Rough figures, taken from calculations and perturbed at random.

Based on approximate r2SCAN with HSE06 band edges, the barrier height Φ_Bn for a HfN contact on GaN(0001) (remark: this method failed its lab check) is estimated at 0.65 eV.
With approximate r2SCAN with HSE06 band edges, the barrier height Φ_Bn for a ZrCu5 contact on GaN(000-1) (remark: this method failed its lab check) is about 0.4 eV.
Turning to Ir2Si on Si(001), with segregated B (remark: this method failed its lab check), the approximate r2SCAN with HSE06 band edges barrier height Φ_Bn amounts to about 0.7 eV.
If approximate r2SCAN with HSE06 band edges is used for a MoIr contact on 3C-SiC(100) (remark: this method failed its lab check), the resulting barrier height Φ_Bn is about 0.3 eV.
With the approximate r2SCAN with HSE06 band edges functional, the barrier height Φ_Bn for an AuPb2 contact on β-Ga2O3(100) (remark: this method failed its lab check) works out to about 0.42 eV.
The entry for the interface between Cu3Au(111) and Ta2O5(110) records the approximate r2SCAN+rVV10 with HSE06 band edges barrier height Φ_Bn as about 1.81 eV.
Our approximate r2SCAN with HSE06 band edges estimate of the barrier height Φ_Bn for a LaZn5 contact on GaAs(100) (remark: this method failed its lab check) is -0.05 eV.
Note that the approximate r2SCAN+rVV10 with HSE06 band edges barrier height Φ_Bn for Fm-3m Ag(110) on F-43m ZnSe(110) (remark: this method failed a lab check: a barrier's change between two metals on one substrate) is 1.04 eV.
At the approximate r2SCAN+rVV10 with HSE06 band edges level, the barrier height Φ_Bn for ScSe(100) on Cu2SiS3(010) (remark: this method failed a lab check: a barrier's change between two metals on one substrate) is about 1.33 eV.
Our approximate r2SCAN with HSE06 band edges estimate of the barrier height Φ_Bn for a VNi3 contact on AlGaN2(10-10) (remark: this method failed its lab check) is 1.4 eV.
The approximate r2SCAN+rVV10 with HSE06 band edges barrier height Φ_Bn for MgB2(10-11) on ZnTe(110) (remark: this method failed a lab check: a barrier's change between two metals on one substrate) is about 1.18 eV.
For reference, the approximate r2SCAN with hybrid band edges ΔE_c (B0.7Ca0.3O1.35 relative to GaN) for the amorphous B0.7Ca0.3O1.35/GaN interface (remark: a learned potential made the glass; this method failed a lab check: barrier for electrons) is 3.42 eV.
